Estimated by a model fitted to DFT

ML-estimated hybrid DFT (HSE06) run on ZnTe (space group F-43m, cubic), nearest-neighbor Ga_Zn–Cu_Zn pair (remark: shallow levels aren't counted) finished: (0/+) charge transition level above the VBM = 0.04 eV